formula & functional & remark & Young's modulus [GPa] \\
\hline
non-crystalline Ca51Ti39Zr10 & ML-DFT-r2SCAN & a learned potential made the glass; the modulus is about 15% above a fully relaxed glass's & 26.9 \\
non-crystalline Ni66Fe21B13 & ML-DFT-r2SCAN & a learned potential made the glass; the modulus is about 15% above a fully relaxed glass's & 132 \\
glassy 82SiO2–18CaO (mol%) & ML-r2SCAN+rVV10 & a learned potential made the glass & 65 \\
amorphous Ta94Lu6 oxide & ML-r2SCAN+rVV10 & a learned potential made the glass & 91 \\
glassy 67.4SnO2–29ZnO–3.6In2O3 (mol%) & ML-r2SCAN+rVV10 & a learned potential made the glass & 121 \\
glassy 76.1BaO–13.6In2O3–10.2SrO (mol%) & ML-r2SCAN+rVV10 & a learned potential made the glass & 45.0 \\
glassy Si52C35H13 (ρ = 2.205 g/cm³) & ML-r2SCAN+rVV10 & a learned potential made the glass & 134 \\
amorphous Hf44Al40Si16 oxide & ML-r2SCAN+rVV10 & a learned potential made the glass & 136 \\
amorphous Sn66Pt14Ga12La8 oxide & ML-r2SCAN+rVV10 & a learned potential made the glass & 117 \\
amorphous Nb40Ge32W28 oxide & ML-r2SCAN+rVV10 & a learned potential made the glass & 44.1 \\
glassy 39.9Al2O3–36.4HfO2–23.8TiO2 (mol%) & ML-r2SCAN+rVV10 & a learned potential made the glass & 151 \\
glassy Ge38Sn34Se28 & ML-r2SCAN+rVV10 & a learned potential made the glass & 43.9 \\
amorphous La58Ti28Co14 oxynitride with 37% N & ML-r2SCAN+rVV10 & a learned potential made the glass & 89 \\
glassy 95B2O3–5La2O3 (mol%) & ML-r2SCAN+rVV10 & a learned potential made the glass & 37.8 \\
amorphous Ta35Zr32Hf19N14 oxide & ML-r2SCAN+rVV10 & a learned potential made the glass & 111 \\
glassy 59HfO2–31.7TiO2–9.3Ta2O5 (mol%) & ML-r2SCAN+rVV10 & a learned potential made the glass & 132 \\